crystal & space group & case & functional & migration barrier [eV] \\
\hline
La4Fe2O & I4/mmm & La migration by the interstitial mechanism, charge: 2, path: the easiest & ML-HSE06 on a learned potential's paths & 0.5 \\